Machine-learning estimates, not calculations

Task: estimate the ML-predicted HSE result for a nearest-neighbor F_O–Fe_Zr pair in monoclinic zirconium oxide (P2₁/c).
Answer: binding energy (positive if they attract) (Fermi level at the host's own trapped hole's level) -0.14 eV

Task: estimate the ML-HSE result for a nearest-neighbor Hᵢ–Liᵢ pair in elemental silicon (remark: shallow levels aren't counted).
Answer: transition level above valence band (+2/0) 0.09 eV

Q: What does ML-predicted HSE give for a nearest-neighbor Zr_Ca–Crᵢ pair in α-calcium difluoride (remark: shallow levels aren't counted)?
A: The transition level below conduction band (+3/+2) is 4.55 eV.

Q: What does ML-HSE give for a nearest-neighbor B_Sc–V_O pair in cubic scandium(III) oxide (remark: shallow levels aren't counted)?
A: The transition level below conduction band (-2/-3) is 0.08 eV.

Task: estimate the surrogate HSE result for a nearest-neighbor Mg_Zr–Mg_Zr pair in zircon-type ZrSiO₄ (remark: shallow levels aren't counted).
Answer: transition level above valence band (-2/-3) 1.78 eV

Task: estimate the estimated HSE result for S on As's site next to Te on As's site in cubic BAs (F-43m) (remark: shallow levels aren't counted).
Answer: transition level above valence band (+2/0) 1.23 eV

Q: What does ML-predicted HSE give for N on Se's site next to Zn on W's site in 2H-WSe2 (P63/mmc)?
A: The binding energy (positive if they attract) (Fermi level at mid-gap) is -0.26 eV.

Q: What does ML-estimated HSE give for a nearest-neighbor Zn_Al–Mnᵢ pair in alpha-aluminium oxide (R-3c)?
A: The binding energy (positive if they attract) (Zn_Al(-1) + Mn_i(+2) → Zn_Al–Mn_i(+1)) is 1.29 eV.

Task: estimate the ML-estimated HSE result for a nearest-neighbor Zr_Hf–Coᵢ pair in m-hafnium dioxide.
Answer: binding energy (positive if they attract) (Fermi level at the host's own trapped hole's level) 0.07 eV

Task: estimate the surrogate HSE result for a nearest-neighbor Ca_Si–Ge_Si pair in zinc blende Si₀.₅Ge₀.₅ (F-43m) (alloy with ordered site occupancy) (remark: shallow levels aren't counted).
Answer: transition level above valence band (-1/-2) 0.62 eV

Q: What does surrogate r²SCAN give for vacancy-mediated O diffusion on the Ti sublattice in C54 titanium disilicide?
A: The migration barrier is 4.35 eV.

Q: What does ML-HSE give for diffusion of interstitial C in α-quartz germanium oxide (doubly negative)?
A: The migration barrier is 2.01 eV.

Q: What does ML-estimated r²SCAN give for diffusion of interstitial Sn in zinc blende ZnS (net charge +4)?
A: The migration barrier is 1.84 eV.

Q: What does ML-HSE give for a nearest-neighbor V_O–Crᵢ pair in β-gallia (C2/m)?
A: The binding energy (positive if they attract) (between neutral defects) is 0.75 eV.

Q: What does ML-predicted HSE give for Ga on Al's site next to interstitial Co in wurtzite AlN (P63mc)?
A: The binding energy (positive if they attract) (between neutral defects) is 0.16 eV.

Q: What does ML-predicted HSE give for Ge on Si's site next to Si on Hf's site in HfSiO4 (I41/amd) (remark: shallow levels aren't counted)?
A: The transition level below conduction band (-1/-2) is 1.88 eV.